Estimated by a model fitted to DFT

Crystal; Method; Remark; Work of separation per unit area [J m-2]
hexagonal YB2 (10-11) grown on cubic BaMoO3 (110); ML-predicted r²SCAN+rVV10; -; 1.9
cubic Ir (111) grown on W (111) [Pm-3n]; ML-predicted r²SCAN+rVV10; -; 6.4
tetragonal CaCrO4 (100) grown on monoclinic LuNbO4 (22-1); ML-predicted r²SCAN+rVV10; -; 1.1
P-421c Pd4S(110) on Fm-3m Rh(110); ML-predicted r²SCAN+rVV10; -; 4.2
rhombohedral HgIn (01-12) grown on cubic CoSi2 (111); ML-predicted r²SCAN+rVV10; -; 1.6
hexagonal TaB2 (10-12) grown on SiC (110) [F-43m]; ML-predicted r²SCAN+rVV10; this method failed a lab check: work of separation; 3.5
hexagonal ThIr5 (11-21) grown on cubic YbHg (111); ML-predicted r²SCAN+rVV10; -; 2.9
Fm-3m ZrO2(111) on R-3c GaF3(0001); ML-predicted r²SCAN+rVV10; -; 1.3